At the ML-r2SCAN+rVV10 level, Co1 Sc4 Sn1 (10-1) in C2/c shows a surface energy of 1.3 J/m².
According to ML-r2SCAN meta-GGA, Ba3 Be5 Lu2 (120) in Pbcm has a surface energy of 0.5 J/m².
At the ML-r2SCAN meta-GGA level, Ca1 N8 Sc4 Zr3 (01-12) in R-3m shows a surface energy of 1.3 J/m².
According to ML-r2SCAN+rVV10, the (021) surface of Tl2Cu2US4 in C2/m has a surface energy of 0.5 J/m².
According to ML-DFT (PBEsol), Ag1 Cd1 Pd2 (105) in I4/mmm has a surface energy of 1.4 J/m².
According to ML-r2SCAN+rVV10, Bi2 Pb1 Se4 (0001) in R-3m has a surface energy of 0.1 J/m².
According to ML-r2SCAN meta-GGA, the (20-21) surface of TlScMo2O8 in P-3m1 has a surface energy of 0.3 J/m².
At the ML-r2SCAN meta-GGA level, Ba1 In1 P1 (010) in Pnma shows a surface energy of 0.6 J/m².
At the ML-r2SCAN meta-GGA level, Ag1 Hf1 Pt2 (001) in P4/mmm shows a surface energy of 1.4 J/m².
At the ML-r2SCAN meta-GGA level, Ba6 Cu23 Pd23 Sn6 (001) in P4mm shows a surface energy of 0.5 J/m².
At the ML-r2SCAN meta-GGA level, Hf1 Li2 Mg2 O5 (10-1) in C2/m shows a surface energy of 1.0 J/m².
At the ML-r2SCAN meta-GGA level, the (100) surface of CrNi12Ge3 in P-42m shows a surface energy of 2.2 J/m².
At the ML-r2SCAN meta-GGA level, Co1 Fe1 Ge1 Mn2 Rh2 (110) in P-4m2 shows a surface energy of 1.9 J/m².
At the ML-r2SCAN meta-GGA level, the (111) surface of Nb24As17S10 in Cm shows a surface energy of 1.2 J/m².
At the ML-r2SCAN meta-GGA level, the (010) surface of Zr2TiCo3 in Imma shows a surface energy of 2.1 J/m².
According to ML-r2SCAN meta-GGA, Hg3 Nb2 O8 (010) in C2 has a surface energy of 0.5 J/m².
At the ML-r2SCAN meta-GGA level, the (10-14) surface of NaAg3Sb4O12 in R3 shows a surface energy of 1.1 J/m².
At the ML-r2SCAN+rVV10 level, barium titanium selenide (110) in Cmc21 shows a surface energy of 0.5 J/m².
At the ML-r2SCAN+rVV10 level, the (10-1) surface of Ru2TeS3 in P21 shows a surface energy of 1.3 J/m².
According to ML-r2SCAN+rVV10, In1 Sb3 Se6 (001) in P21/m has a surface energy of 0.2 J/m².
According to ML-r2SCAN meta-GGA, Au1 S3 (100) in Fm-3m has a surface energy of 0.1 J/m².
At the ML-r2SCAN+rVV10 level, Rb3 Se3 Te1 V1 (0001) in P63/mmc shows a surface energy of 0.3 J/m².
According to ML-r2SCAN meta-GGA, the (114) surface of Li3SnGe2 in I41/a has a surface energy of 0.6 J/m².
At the ML-r2SCAN meta-GGA level, B1 Ge3 Nb5 (11-20) in P63/mcm shows a surface energy of 2.1 J/m².
According to ML-r2SCAN meta-GGA, Au1 O3 Y1 (010) in Pbcm has a surface energy of 1.0 J/m².
At the ML-r2SCAN+rVV10 level, the (310) surface of Ba5Hf3As6Se in I41/amd shows a surface energy of 0.7 J/m².
At the ML-r2SCAN meta-GGA level, Ca1 F6 Mg2 (10-10) in P-31m shows a surface energy of 0.8 J/m².
According to ML-r2SCAN meta-GGA, Au11 Cu10 Ni2 Os1 (103) in P4mm has a surface energy of 1.3 J/m².
According to ML-r2SCAN meta-GGA, the (131) surface of TlCu2Te2 in Cmmm has a surface energy of 0.2 J/m².
According to ML-r2SCAN meta-GGA, La4 N5 Nb1 (01-12) in R-3m has a surface energy of 0.8 J/m².
At the ML-r2SCAN meta-GGA level, Co9 Li4 N4 Zn1 (10-10) in P6/mmm shows a surface energy of 1.2 J/m².
According to ML-DFT (PBEsol), Ti2GaN MAX phase (10-11) has a surface energy of 2.1 J/m².